{"formula": "KSrPSe4", "sg": "Pnma", "case": "(001) surface", "xc": "ML-r2SCAN+rVV10", "surface energy [J m-2]": 0.30}